compound; symmetry; case; theory; remark; ε(+/0) − Ev [eV]
BaSe2 (barium diselenide); C2/c; Cl incorporated on the Se sublattice; ML-r²SCAN+rVV10 with HSE06 band edges; further charges may be stable; 0.70
FrRbSe2; P-62m; Rb monovacancy; ML-DD-RSH-CAM; further charges may be stable; 0.80
Se; P-1; F on Se's site; ML-r²SCAN+rVV10 with HSE06 band edges; further charges may be stable; 0.30
BaO (baria); Fm-3m; F incorporated on the O sublattice; ML-r²SCAN with HSE06 band edges; further charges may be stable; 3.34
GaP; P63mc; Mg on Ga's site; ML-HSE06 hybrid DFT; further charges may be stable; 0.01
RhSbSe; P213; I incorporated on the Se sublattice; ML-DD-RSH-CAM; further charges may be stable; 1.08
ordered Cd0.5Zn0.5Se; P-4m2; In incorporated on the Cd sublattice; ML-r²SCAN+rVV10 with HSE06 band edges; further charges may be stable; 1.83
Ag2CdMg3Ga2S8; P1; Sn incorporated on the Mg sublattice; ML-HSE06 hybrid DFT; further charges may be stable; 1.59
Cu2CdGeSe2S2; P21/m; In incorporated on the Cd sublattice; ML-HSE06 hybrid DFT; further charges may be stable; 1.23
ZnAsSe; P21/c; Se monovacancy; ML-r²SCAN with HSE06 band edges; further charges may be stable; 0.44
ordered CdSe0.5S0.5; P-4m2; H interstitial; ML-HSE06 hybrid DFT; further charges may be stable; 1.74
YCuS2; Pnma; Cr incorporated on the Cu sublattice; ML-HSE06 hybrid DFT; further charges may be stable; 1.00
Ba6SrCu4RhO12; P-1; interstitial H; ML-HSE06 hybrid DFT; further charges may be stable; 1.38
Ga3AlAs4; Cm; interstitial Ga; ML-HSE06 hybrid DFT; further charges may be stable; 1.68
SrCaSi; Pnma; Ba incorporated on the Sr sublattice; ML-r²SCAN with HSE06 band edges; further charges may be stable; 0.01
ZrSnS3; Pnma; F incorporated on the S sublattice; ML-HSE06 hybrid DFT; further charges may be stable; 1.50